# Approximate values from a learned model for real and hypothetical materials

compound; symmetry; functional; result
SrCd21Hg7Te30; Pmn21; ML-r2SCAN+rVV10; incompressibility 39.7 GPa
BaPtO3; Cmcm; ML-PBE0; predicted band gap 3.62 eV